Li2PbMnBr6 (R3) | ML-r2SCAN+U | splitting between the lowest CB and the next like-spin CB: 0.10 eV